# Estimates from a network trained on simulations for possibly hypothetical materials

compound & symmetry & system & functional & surface energy [J/m2] \\
\hline
Hf13ScSi3C10 & P63/mmc & (10-11) surface & ML-r²SCAN & 2.40 \\
ordered RbBr$_{0.5}$Cl$_{2.5}$ (100) & P2$_{1}$/m & - & ML-r²SCAN & 0.11 \\